Predictions of a model fitted to DFT for possibly hypothetical materials:

Calculations on Hg$_2$Ti$_4$N$_3$ (space group Cmm2) with ML-DFT-r2SCAN yield an unscreened plasma frequency of 3.33 eV.

With ML-DFT-r2SCAN, we obtain for Y$_4$Hf$_6$Ga$_2$N$_5$ (space group C2/m) an unscreened plasma frequency of 2.56 eV.

With ML-r2SCAN+rVV10, we obtain for Bi21Ir8Pb3 (space group Imm2) an unscreened plasma frequency of 1.99 eV.

Calculations on CaNi$_2$Si$_2$ (space group P4/nmm) with ML-DFT-r2SCAN yield an unscreened plasma frequency of 4.99 eV.

With ML-DFT-r2SCAN, we obtain for Pd₃ErS₄ (space group Pm3̄n) an unscreened plasma frequency of 2.47 eV.

With ML-DFT-r2SCAN, we obtain for MgZrIn (space group Amm2) an unscreened plasma frequency of 3.19 eV.

Calculations on Y3Al3As2P4 (space group R-3m) with ML-DFT-r2SCAN yield an unscreened plasma frequency of 1.54 eV.

With ML-DFT-r2SCAN, we obtain for Zr3Sc12Ni5Ru10 (space group C2/m) an unscreened plasma frequency of 3.21 eV.

Calculations on La$_6$ScTe$_3$AsSe (space group Cmm2) with ML-r2SCAN+rVV10 yield an unscreened plasma frequency of 2.30 eV.

With ML-DFT-r2SCAN, we obtain for Sc$_4$Ta$_2$Ga$_3$Si$_3$ (space group C2/c) an unscreened plasma frequency of 2.35 eV.

Calculations on LaEuCoCu$_2$Sb$_3$ (space group Pnma) with ML-DFT-r2SCAN yield an unscreened plasma frequency of 1.90 eV.

With ML-DFT-r2SCAN, we obtain for Nb$_2$Fe$_3$Rh (space group R$\bar{3}$m) an unscreened plasma frequency of 2.60 eV.

With ML-DFT-r2SCAN, we obtain for Ca$_{16}$Cd$_3$Sb$_2$PdAu$_6$ (space group F$\bar{4}$3m) an unscreened plasma frequency of 1.60 eV.

Calculations on PdAuS$_4$ (space group C2/m) with ML-DFT-r2SCAN yield an unscreened plasma frequency of 3.64 eV.

Calculations on TiCrMg$_4$Al$_2$ (space group P4/mmm) with ML-DFT-r2SCAN yield an unscreened plasma frequency of 3.26 eV.

Calculations on BaSr$_7$Ca$_5$ (space group Imm2) with ML-DFT-r2SCAN yield an unscreened plasma frequency of 1.68 eV.